Estimated by a model fitted to DFT

A single C atom replacing Mg adjacent to P at a site normally held by O in rock-salt MgO was studied in surrogate HSE06 (remark: shallow levels aren't counted), where its +1/-1 thermodynamic level (from VBM) equals 4.78 eV.

The -5 state of vacancy-mediated Al_Zr (V_Zr partner) in monoclinic ZrO2 was studied in estimated r2SCAN, where its migration barrier equals 2.57 eV.

Within surrogate HSE06, an iron interstitial beside boron replacing a silicon atom in 4H-SiC (space group P63mc) is found to have a fixed-charge binding energy (q = -1) of 0.55 eV.

A nearest-neighbor pair of substitutional iron on the boron sublattice and barium on the boron site in hexagonal BN was studied in ML-HSE06, where its binding energy with the Fermi level at the valence band's top equals 0.76 eV.

A nearest-neighbor pair of a Se_O substitution and an As_Ga substitution in β-Ga2O3 was studied in estimated HSE06, where its fixed-charge binding energy for As_Ga(+2) + Se_O(+2) → As_Ga–Se_O(+4) equals -1.13 eV.

Within ML-predicted HSE06, the Zr_Hf-Cr_i complex in polar orthorhombic HfO2 is found to have a stabilization energy of the pair in Zr_Hf(0) + Cr_i(+2) → Zr_Hf–Cr_i(+2) of 0.05 eV.

The Be_i-Be_i pair in wurtzite GaN was studied in ML-predicted HSE06, where its binding energy in the neutral charge state equals -0.05 eV.

Ag on Si's site next to S on Si's site in Si-I was studied in ML-predicted HSE06, where its energy lowering upon pairing, Ag_Si(0) + S_Si(+1) → Ag_Si–S_Si(+1) equals 1.94 eV.

Within estimated HSE06, Na on In's site next to S on O's site in cubic In2O3 is found to have a binding energy of the complex formed via Na_In(-2) + S_O(0) → Na_In–S_O(-2) of 0.55 eV.